crystal	symmetry	theory	remark	saturation magnetisation μ_0M_s [T]
Na3GaNp3Se8	R-3m	ML-DFT-r2SCAN	-	0.294
Gd₃O₆Sc	Cmc2₁, no. 36	ML-DFT-r2SCAN	-	0.008
Co₃Li₃O₁₆P₄	P1, no. 1	ML-r²SCAN+U	-	0.003
NiO₆Si₂Sn	P6₃/mcm, no. 193	ML-r²SCAN+U	-	0.001
FeIr₃La₃Mn₂Si₆	I4̄m2, no. 119	ML-DFT-r2SCAN	-	0.005
AlMn₂NdSiYb	Pmmn, no. 59	ML-DFT-r2SCAN	4f moments left out	0.001
Cr₄La₅O₁₆	P4̄, no. 81	ML-r²SCAN+U	-	0.228
BeMnSi	P4/nmm, no. 129	ML-DFT-r2SCAN	-	0.007
Cu₁₈MoO₃₆Y₁₇	P3̄m1, no. 164	ML-r²SCANh	-	0.025
MnO₂Rb	C2/m, no. 12	ML-r²SCAN+U	-	0.000
CrFe₆Zr	P3̄, no. 147	ML-DFT-r2SCAN	-	1.241
FeGe₄Ta₁₅V	Cm, no. 8	ML-DFT-r2SCAN	-	0.007
O₁₂OsY₆	R3̄, no. 148	ML-DFT-r2SCAN	-	0.086
O₁₂PSiV₃	C2, no. 5	ML-r²SCAN+U	-	0.005
C₂FeN₂O₂	C2/m, no. 12	ML-r²SCAN+rVV10	-	0.002
AsBiMn₂	Amm2, no. 38	ML-DFT-r2SCAN	-	0.929